# Output of a DFT surrogate for real and hypothetical materials (not simulated directly)

Within ML-r²SCAN, Cr₆CN₃ in P1, #1 is found to have an ε″ (interband, 1.5 eV) of 27.

FeMnWO₆ in P4₂nm, #102 (at 300 K) was studied in ML-r²SCAN+U, where its median phonon scattering time for heat-carrying modes equals 12 ps.